Surrogate-model predictions

[ML-estimated r2SCAN+rVV10] C2/m Pt3Si(11-1) on Cmce P(010) (remark: this method failed a lab check: work of separation): interface separation energy = 1.61 J m⁻²